Surrogate-model predictions for possibly hypothetical materials (not calculations)

Within ML-r2SCAN, a neutral vacancy on the lithium sublattice in LiNiSn (space group F4̄3m) (Li-rich) is found to have a defect formation enthalpy ΔHf of 1.13 eV.
A neutral vacancy on the copper sublattice in SmRh₃Cu₂ (space group P6/mmm) (Cu-rich) was studied in ML-r2SCAN, where its defect formation enthalpy ΔHf equals 1.27 eV.
Within ML-HSE06+D3, a neutral vacancy on the selenium sublattice in Ba₂Sc₂Se₅ (space group P6̄2m) (Se-rich) is found to have a defect formation enthalpy ΔHf of 3.41 eV.
Within ML-r2SCAN, a neutral vacancy on the sulfur sublattice in SrCu₂GeS₄ (space group P3₂21) (S-rich) is found to have a defect formation enthalpy ΔHf of 2.01 eV.
A neutral vacancy on the magnesium sublattice in Mg₂Ti₃ (space group I4/mmm) (Mg-rich) was studied in ML-r2SCAN, where its defect formation enthalpy ΔHf equals 1.42 eV.
Within ML-r2SCAN+rVV10, a neutral Tl vacancy in Rb2TlAs (space group P21/m) (Tl-rich) is found to have a defect formation enthalpy ΔHf of 1.09 eV.
Within ML-r2SCAN, a neutral vacancy on the silicon sublattice in zirconium monosilicide (space group Pnma) (Si-rich) is found to have a defect formation enthalpy ΔHf of 2.99 eV.
Within ML-r2SCAN+rVV10, a neutral S vacancy in KSiS3 (space group P-31m) (S-rich) is found to have a defect formation enthalpy ΔHf of 0.82 eV.
A neutral vacancy on the oxygen sublattice in Ba₃SiO (space group Imma) (O-rich) was studied in ML-r2SCAN, where its defect formation enthalpy ΔHf equals 6.81 eV.
Within ML-r2SCAN, a neutral vacancy on the selenium sublattice in Y₆C₂PSe₃ (space group C2/m) (Se-rich) is found to have a defect formation enthalpy ΔHf of 4.75 eV.
Within ML-r2SCAN+U, a neutral vacancy on the tungsten sublattice in W₃TeO₁₂ (space group R3̄) (W-rich) is found to have a defect formation enthalpy ΔHf of 13.44 eV.
Within ML-r2SCAN, a neutral vacancy on the tellurium sublattice in BaZnSbTe₄ (space group P2₁/c) (Te-rich) is found to have a defect formation enthalpy ΔHf of 0.66 eV.
A neutral vacancy on the tellurium sublattice in BiSbTe₃ (space group R3m) (Te-rich) was studied in ML-r2SCAN+rVV10, where its defect formation enthalpy ΔHf equals 1.62 eV.
Within ML-r2SCAN, a neutral vacancy on the lanthanum sublattice in Ca₃La₃₃Al₁₄In₉Pt₇ (space group Fdd2) (La-rich) is found to have a defect formation enthalpy ΔHf of 1.31 eV.
A neutral vacancy on the hydrogen sublattice in C₈H₅N₅ (space group P1̄) (H-rich) was studied in ML-r2SCAN, where its defect formation enthalpy ΔHf equals 2.04 eV.
A neutral Ti vacancy in CaTiO3 (space group P-6m2) (Ti-rich) was studied in ML-r2SCAN, where its defect formation enthalpy ΔHf equals 13.75 eV.